Surrogate-model predictions

cubic TiN(100) on top of cubic AcH₂(110)
functional: surrogate r²SCAN+rVV10
work of separation: 1.21 J/m²

orthorhombic VB(010) on top of rhombohedral perovskite LaCuO₃(011̄2)
functional: surrogate r²SCAN+rVV10
work of separation: 6.28 J/m²

body-centered cubic Li(100) on top of inverse perovskite Ti₃InN(100)
functional: surrogate r²SCAN+rVV10
work of separation: 1.58 J/m²

tetragonal Hf₅Te₄(110) on top of trigonal Ag₂BaS₂(0001)
functional: surrogate r²SCAN+rVV10
remark: this method failed a lab check: work of separation
work of separation: 0.76 J/m²

α-Al(111) on top of tetragonal Cu₂ZnGeS₄(110)
functional: surrogate r²SCAN+rVV10
remark: this method failed a lab check: work of separation
work of separation: 0.87 J/m²

cubic SrMg(100) on top of hexagonal Re(101̄0)
functional: surrogate r²SCAN+rVV10
work of separation: 2.73 J/m²

cubic VN(100) on top of rock-salt ThGe(100)
functional: surrogate r²SCAN+rVV10
work of separation: 1.61 J/m²

CsCl-type TiRe(100) on top of body-centered cubic V(100)
functional: surrogate r²SCAN+rVV10
work of separation: 8.88 J/m²